Calculated results with some random noise added

monoclinic HfO2 (P21/c), Al at a Hf site next to substitutional Al on the Hf sublattice by approximate HSE06 -> E(0/-2) − E_VBM 1.47 eV